Machine-learning estimates, not calculations

Calculations on P-3m1 Sb2Te(0001) on I4/mcm CuAl2(101) with surrogate r2SCAN+rVV10 yield a W_sep of 0.89 J m⁻².

Calculations on a film of L12 ThRh3(111) on hexagonal MoC(10-10) with surrogate r2SCAN+rVV10 yield a W_sep of 4.3 J m⁻².

With surrogate r2SCAN+rVV10, we obtain for a film of NaCl-type ThGe(100) on tetragonal PdHg(101) a W_sep of 2.02 J m⁻².

Calculations on V(110) on MoN-ended MoN(11−20) (δ-MoN structure) with surrogate r2SCAN+rVV10 (remark: this method has passed no lab check, and failed one on pairs that react) yield a W_sep of 5.26 J m⁻².

Calculations on a film of orthorhombic PtGe(001) on tetragonal Mo2B(101) with surrogate r2SCAN+rVV10 yield a W_sep of 3.49 J m⁻².

With surrogate r2SCAN+rVV10, we obtain for a film of orthorhombic TcP3(100) on rhombohedral Ba2NF(01-12) a W_sep of 0.69 J m⁻².

With surrogate r2SCAN+rVV10, we obtain for a film of monoclinic NbSb2(10-1) on cubic C(110) (remark: this method failed a lab check: work of separation) a W_sep of 2.07 J m⁻².

Calculations on Fm-3m Co(111) on P42/mnm MoO2(100) with surrogate r2SCAN+rVV10 yield a W_sep of 1.92 J m⁻².

With surrogate r2SCAN+rVV10, we obtain for a film of W(110) on Sc-terminated ScB2(0001) (remark: this method has passed no lab check, and failed one on pairs that react) a W_sep of 4.01 J m⁻².

With surrogate r2SCAN+rVV10, we obtain for a film of hexagonal Hf5Si3(0001) on orthorhombic CaAg(010) a W_sep of 1.88 J m⁻².

Calculations on a film of tetragonal Mo5Si3(110) on rhombohedral RbHoO2(10-14) with surrogate r2SCAN+rVV10 (remark: this method failed a lab check: work of separation) yield a W_sep of 1.33 J m⁻².

With surrogate r2SCAN+rVV10, we obtain for Im-3m Mo(111) on R-3c LaAlO3(01-12) (remark: this method failed a lab check: work of separation) a W_sep of 1.84 J m⁻².

With surrogate r2SCAN+rVV10, we obtain for a film of cubic YIr2(100) on α-Ti3AlC2(0001) a W_sep of 4.58 J m⁻².

With surrogate r2SCAN+rVV10, we obtain for P-3m1 Nd2O2Se(01-11) on Fm-3m MnSe(100) a W_sep of 1.02 J m⁻².

With surrogate r2SCAN+rVV10, we obtain for a film of hexagonal FeSn(0001) on MAX-phase Ti2AlN(0001) a W_sep of 4.38 J m⁻².

With surrogate r2SCAN+rVV10, we obtain for a film of cubic LaSe(100) on monoclinic HfTe3(001) a W_sep of 1.47 J m⁻².